Estimates for ideal, clean interfaces

| Crystal | Functional | Work of interfacial separation [J m-2] |
|---|---|---|
| I4/mmm TiAl3(112) on Fd-3m LiGa(111) | ML-estimated r2SCAN+rVV10 | 1.32 |